Q: What does ML-r²SCAN give for Rh5Al3 [Pbam]?
A: The shear modulus is 94 GPa.

Task: estimate the ML-r²SCAN result for RbLa9Cu4O24 [I4/m].
Answer: shear modulus 55 GPa

Task: estimate the ML-r²SCAN result for Ca3ZnAl4 [No. 186].
Answer: shear modulus 37.1 GPa

Q: What does ML-r²SCAN give for Sc6CoNi5 [No. 162]?
A: The shear modulus is 50 GPa.

Task: estimate the ML-r2SCAN+rVV10 result for PrNiIn4 [No. 63].
Answer: shear modulus 38.8 GPa

Task: estimate the ML-r²SCAN result for RbAuCd3 [Cmcm].
Answer: shear modulus 9.8 GPa

Q: What does ML-r²SCAN give for Tm3TaSbTe3 [P-6m2]?
A: The shear modulus is 40.1 GPa.

Task: estimate the ML-r²SCAN result for K2Cu3Zn(PO4)3F [P21/m].
Answer: shear modulus 29.7 GPa

Q: What does ML-r2SCAN+rVV10 give for K3Bi2 [No. 15]?
A: The shear modulus is 7.7 GPa.

Q: What does ML-r²SCAN give for CaPd5Ge [No. 123]?
A: The shear modulus is 46.1 GPa.

Q: What does ML-r²SCAN give for NaY2Mg2AsS4 [C2/m]?
A: The shear modulus is 41.7 GPa.

Task: estimate the ML-r2SCAN+U result for CsTlO2 [R-3m].
Answer: shear modulus 28.6 GPa

Task: estimate the ML-r2SCAN+U+rVV10 result for RaNi2O5 [No. 2].
Answer: shear modulus 36.4 GPa

Task: estimate the ML-r²SCAN result for MnHf2Te6 [No. 164].
Answer: shear modulus 13.8 GPa

Q: What does ML-r2SCAN+rVV10 give for IrCu2 [C2/m]?
A: The shear modulus is 83 GPa.

Q: What does ML-PBEsol give for BeCu4SiSnSb [P21]?
A: The shear modulus is 41.2 GPa.